Predictions of a model fitted to DFT (not simulated directly):

1. two-layer Ni2SbSe2: ML-r2SCAN+rVV10 (remark: this method failed a lab check) reversible work of separation per unit interface area 0.492 J/m^2
2. two-layer SSb: ML-r2SCAN+rVV10 (remark: this method failed a lab check) reversible work of separation per unit interface area 0.370 J/m^2
3. two-layer CoBr3: ML-r2SCAN+rVV10 (remark: this method failed a lab check) reversible work of separation per unit interface area 0.224 J/m^2
4. two-layer GeTeI: ML-r2SCAN+rVV10 (remark: this method failed a lab check) reversible work of separation per unit interface area 0.237 J/m^2
5. two-layer AgNH3I: ML-r2SCAN+rVV10 (remark: this method failed a lab check) reversible work of separation per unit interface area 0.303 J/m^2
6. bilayer TiVSe4: ML-r2SCAN+rVV10 (remark: this method failed a lab check) reversible work of separation per unit interface area 0.349 J/m^2
7. two-layer ZnC4H2O4(H2O)2: ML-r2SCAN+rVV10 (remark: this method failed a lab check) reversible work of separation per unit interface area 0.621 J/m^2
8. two-layer ZrGeTe4: ML-r2SCAN+rVV10 (remark: this method failed a lab check) reversible work of separation per unit interface area 0.347 J/m^2
9. two-layer Nb3OCl7: ML-r2SCAN+rVV10 (remark: this method failed a lab check) reversible work of separation per unit interface area 0.228 J/m^2
10. two-layer NbOsTe4: ML-r2SCAN+rVV10 (remark: this method failed a lab check) reversible work of separation per unit interface area 0.374 J/m^2
11. bilayer Ge5P2Te4: ML-r2SCAN+rVV10 (remark: this method failed a lab check) reversible work of separation per unit interface area 0.342 J/m^2
12. two-layer Ag2WS4: ML-r2SCAN+rVV10 (remark: this method failed a lab check) reversible work of separation per unit interface area 0.232 J/m^2